Values estimated by a neural network for possibly hypothetical materials (not calculations)

BrCa2O8Pb2Tc [Pbam] by ML-r2SCAN meta-GGA → effective mass of the electron polaron 3.07 m0
Al2Sb4SnZn [P-1] by ML-r2SCAN meta-GGA → effective mass of the electron polaron 0.164 m0
Mg6O8Zr [Fm-3m] by ML-r2SCAN meta-GGA → effective mass of the electron polaron 0.59 m0
Ba3Ga2O6 [I4/mmm] by ML-r2SCAN meta-GGA → effective mass of the electron polaron 0.59 m0
AgAlS4Zn2 [I-42m] by ML-r2SCAN meta-GGA → effective mass of the electron polaron 0.240 m0
scandium tantalate [C2/c] by ML-r2SCAN meta-GGA → effective mass of the electron polaron 4.8 m0
BaCa2O6S6Sn4Sr [P1] by ML-r2SCAN meta-GGA → effective mass of the electron polaron 0.60 m0
N4Na6W [P42/nmc] by ML-r2SCAN meta-GGA → effective mass of the electron polaron 0.79 m0